Machine-learning estimates, not calculations

We ran ML-predicted r²SCAN+rVV10 on Fm-3m VN(100) on Pa-3 PtAs2(110) (remark: this method failed a lab check: work of separation) and found that its ideal work of separation (W_sep) is 1.3 J/m2.